Machine-learning estimates, not calculations

[estimated HSE06] alpha-Al2O3, Se occupying one O site paired with one Sb atom in place of a host Al atom at nearest-neighbour distance: Fermi-level-dependent binding energy at the conduction band's bottom = 0.85 eV